# Surrogate-model predictions for known or invented materials

According to ML-DFT (r2SCAN), C1 Mg1 Mn1 Th2 in P4/mmm has a plasma energy of 3.0 eV.
According to ML-r2SCAN, from the Fermi surface, Ag5 Ga1 Sc1 Se3 in C2 has a ⟨ωp⟩ of 2.2 eV.
At the ML-DFT (r2SCAN) level, Ag4 Au3 Rh1 in P4/mmm shows a plasma energy of 5.6 eV.
At the ML-DFT (r2SCAN) level, Cu2 Rh1 Sr1 in Pmmn shows a plasma energy of 3.6 eV.
At the ML-DFT (r2SCAN) level, Ga3 La2 Pd4 Sb1 in P-4m2 shows an unscreened plasma frequency ωp from the r²SCAN functional of 3.9 eV.
At the ML-DFT (r2SCAN) level, SiPd6Sn in P4/mmm shows a plasma energy of 2.8 eV.
At the ML-DFT (r2SCAN) level, Ag3 Au1 Pd1 Pt1 in C2/m shows a plasma energy of 5.8 eV.
According to ML-DFT (r2SCAN), MnY5Zn6 in Cmmm has a plasma energy of 3.1 eV.